crystal	space group	case	functional	enthalpy of dissolution of the solute from its elemental form [eV]
Pt	-	dilute-limit Cu incorporation	ML-DFT-r2SCAN	-0.45
Ga	Fm-3m	dilute Cr solute	ML-DFT-r2SCAN	0.07